Machine-learning estimates, not calculations

ML-estimated r2SCAN+rVV10 run on B13C2(0001)/GdScO3(110) junction (remark: this method failed a lab check: work of separation) finished: work of separation per unit area = 2.92 J/m^2
ML-estimated r2SCAN+rVV10 run on Pm-3m CuAu3(100) on P-4m2 InGaSb2(001) [zincblende (100)] (remark: this method failed a lab check: work of separation) finished: work of separation per unit area = 1.68 J/m^2
ML-estimated r2SCAN+rVV10 run on Fm-3m VN(100) on Pm-3m ZrRu(100) finished: work of separation per unit area = 3.43 J/m^2
ML-estimated r2SCAN+rVV10 run on Pnma NiSi(001) on I4/mcm Ni2B(211) finished: work of separation per unit area = 3.86 J/m^2
ML-estimated r2SCAN+rVV10 run on P63/m Nb3Se4(10-10) on R-3c AlF3(11-20) (remark: this method failed a lab check: work of separation) finished: work of separation per unit area = 0.76 J/m^2
ML-estimated r2SCAN+rVV10 run on P63/mmc V2AlC(0001) on R-3m Sr2NI(10-14) (remark: this method failed a lab check: work of separation) finished: work of separation per unit area = 1.06 J/m^2
ML-estimated r2SCAN+rVV10 run on Co2AlSi2(11-20)/NbIr(101) junction finished: work of separation per unit area = 4.08 J/m^2
ML-estimated r2SCAN+rVV10 run on LiTl(110)/Fe(100) junction finished: work of separation per unit area = 2.59 J/m^2